Estimated by a model fitted to DFT

{"compound": "body-centered cubic niobium(100)/cubic ruthenium monosilicide (110)", "method": "surrogate r2SCAN+rVV10", "remark": "this method failed a lab check: work of separation", "work of separation [J/m²]": 4.8}
{"compound": "tetragonal Nb₃B₂(100)/face-centered cubic palladium(100)", "method": "surrogate r2SCAN+rVV10", "work of separation [J/m²]": 4.7}
{"compound": "body-centered cubic niobium(100)/tetragonal cesium azide (100)", "method": "surrogate r2SCAN+rVV10", "remark": "this method failed a lab check: work of separation", "work of separation [J/m²]": 1.2}
{"compound": "cubic iron(100)/rhombohedral KErS₂(101̄4)", "method": "surrogate r2SCAN+rVV10", "remark": "this method failed a lab check: work of separation", "work of separation [J/m²]": 1.2}
{"compound": "cubic AuZn(111)/cubic germanium(110)", "method": "surrogate r2SCAN+rVV10", "remark": "this method failed a lab check: work of separation", "work of separation [J/m²]": 1.9}
{"compound": "B2 NdCd(110)/cubic aluminum arsenide (110)", "method": "surrogate r2SCAN+rVV10", "remark": "this method failed a lab check: work of separation", "work of separation [J/m²]": 1.8}
{"compound": "tetragonal AlInP₂(112) [zincblende (110)]/orthorhombic CaNb₂O₄(011)", "method": "surrogate r2SCAN+rVV10", "work of separation [J/m²]": 1.4}
{"compound": "fcc copper(100)/pyrochlore lutetium stannate (110)", "method": "surrogate r2SCAN+rVV10", "remark": "this method failed a lab check: work of separation", "work of separation [J/m²]": 1.2}
{"compound": "tetragonal titanium trialuminide (112)/rhombohedral Sr₃P₂O₈(011̄2)", "method": "surrogate r2SCAN+rVV10", "remark": "this method failed a lab check: work of separation", "work of separation [J/m²]": 0.8}
{"compound": "monoclinic cobalt monogermanide (001)/hexagonal terbium(101̄0)", "method": "surrogate r2SCAN+rVV10", "work of separation [J/m²]": 3.9}
{"compound": "orthorhombic scandium digermanide (010)/monoclinic bismuth dioxide (100)", "method": "surrogate r2SCAN+rVV10", "remark": "this method failed a lab check: work of separation", "work of separation [J/m²]": 4.6}
{"compound": "orthorhombic lanthanum indate (001)/tetragonal bismuth oxyselenide (103)", "method": "surrogate r2SCAN+rVV10", "work of separation [J/m²]": 1.1}
{"compound": "tetragonal tantalum dioxide (101)/cubic SrTl(111)", "method": "surrogate r2SCAN+rVV10", "work of separation [J/m²]": 1.5}
{"compound": "orthorhombic SrCaSn(001)/rhombohedral zirconium dichloride (0001)", "method": "surrogate r2SCAN+rVV10", "work of separation [J/m²]": 0.3}
{"compound": "body-centered cubic molybdenum(110)/cubic silicon(100)", "method": "surrogate r2SCAN+rVV10", "remark": "this method failed a lab check: work of separation", "work of separation [J/m²]": 3.6}
{"compound": "tetragonal CuMnAs(001)/orthorhombic calcium stannate (001)", "method": "surrogate r2SCAN+rVV10", "remark": "this method failed a lab check: work of separation", "work of separation [J/m²]": 1.9}